# Output of a DFT surrogate for known or invented materials

Task: estimate the ML-HSE06 result for Hf2ScTe4Pd2Se4 [#162].
Answer: estimated bandgap 0.00 eV

Task: estimate the ML-r2SCAN result for Pd2Tl2In [#164].
Answer: electrical resistivity at 300 K 12.7 μΩ cm